Estimates, from a fitted model

For each compound: ML-estimated heat of formation [eV/at.]; ML-estimated room-temperature thermal conductivity [W/(m K)]; ML-estimated Vickers hardness [GPa]; ML-estimated melting point [K]; ML-estimated highest optical mode frequency [cm⁻¹]
Pr6Mo2Se3O12 | -2.95, 1.9, 5.8, 1797, 737
Nb0.7239B0.0381Pt2 | -0.62, 20, 5.2, 2037, 219
Rb4PbSe4 | -1.07, 0.54, 0.78, 872, 202
TiGe | -0.68, 7.8, 8.4, 1821, 335
ZrPbO4 (Pbcn) | -2.36, 5.1, 7.0, 1793, 702
SnBi3 | -0.03, 7.8, 0.60, 493, 101
LuNb3O9 | -3.11, 1.8, 7.6, 1876, 909
Hf3N | -1.07, 16, 8.1, 2533, 535
PrMoIO3 | -2.47, 2.5, 5.5, 1647, 724
Cu3LaS4 | -0.96, 4.7, 2.26, 1255, 335
Mg11Al2AgHg6 | -0.20, 35, 2.77, 781, 282
LiCo | 0.05, 44, 1.18, 929, 430
NbO4 | -1.84, 3.2, 3.83, 713, 1112
Cs2Se | -1.32, 0.78, 0.401, 919, 102
PdCl4 (Pa-3, no. 205) | -0.41, 3.0, 1.23, 396, 434
LiH2IO3 (P21/c, no. 14) | -1.01, 0.9, 1.71, 580, 2218